ML-HSE06 predicts that FeScO2H2Br4 (space group Imma) has an estimated bandgap of 2.43 eV. ML-r2SCAN+rVV10 predicts that a trigonal MgCl2 (0001)/α-CdP2 (100) junction (remark: this method failed a lab check) has a work of interfacial separation of 0.20 J m⁻². ML-r2SCAN with hybrid band edges gives a Tb2Ca2O5/single-layer WS2 gate stack (remark: a learned potential made the glass; this method failed a lab check; 4f levels left out) a conduction band offset ΔEc (positive if lower in WS2) of 2.97 eV. ML-HSE06 + SOC predicts that CdSe/GaAs0.5625P0.4375 on ZnTe(001) (remark: this method failed a lab check) has a conduction band offset ΔEc (positive if lower in CdSe) of 0.26 eV.